The numbers that follow are not calculations or measurements: all are machine-learned estimates of what the specified method would give. Some random noise has been added.

The pairing energy (energy released on pairing) for neutral pair from neutral constituents obtained with ML-predicted HSE06 for a selenium–tungsten defect pair (Se<sub>O</sub>–W<sub>i</sub>) in beta-Ga<sub>2</sub>O<sub>3</sub> is -1.09 eV.
The ML-predicted r²SCAN number for the film-substrate work of separation (including relaxation, with the impurity remaining on the surface where it is more stable) of the NiAl (110)/CoSi₂ (111) junction incorporating nitrogen at 0.69 monolayer coverage (remark: not checked against measurements) is 1.9 J m-2.
In this work, the segregation energy per atom (most stable interface position minus a position inside the semiconductor) for interstitial copper located at the Ge (001)/Rh boundary (remark: an idealized interface) at the ML-predicted r²SCAN level is about -1.68 eV.
The value we adopt for the ML-predicted r²SCAN best-site segregation energy of the Ga_Si substitutional defect at the interface that SiGe (110) forms with V₃Ge (relaxed from COD 1538974) (remark: an idealized interface) is -0.5 eV.
Applied to an interface between Pt and Ge (001) containing substitutional beryllium on the Ge site (remark: an idealized interface), ML-predicted r²SCAN gives the segregation energy (best interface site versus semiconductor bulk, negative values favour pile-up) as -1.3 eV.
Method: ML-predicted r2SCAN+rVV10; property: work of separation (relaxed separated slabs minus the joined interface, per unit area, with the impurity on its preferred side); structure: Hf-ended SrHfO₃ (101) coated with TiN (001), with oxygen at 3.0 atoms per nm² at the boundary (remark: this method failed a lab check: a work of adhesion's change between two substrates); value: 1.3 J m-2.
Question: For the defect in α-Ge made by adding the Al_i defect to a cluster of one N substituted next to a vacancy, what is the capture energy (drop in energy on adding one neutral interstitial to the neutral cluster) in ML-predicted HSE06? Answer: 5.50 eV.
